Machine-learning estimates for real and hypothetical materials.

(01-11) trigonal Cs₂ReF₆ surface (P-3m1), from the bulk band edges | ML-r2SCAN | valence band maximum below the vacuum level: 5.33 eV
Rb2SrNiF6 (Fm-3m), (111) surface, from the bulk band edges | ML-HSE06 | valence band maximum below the vacuum level: 6.28 eV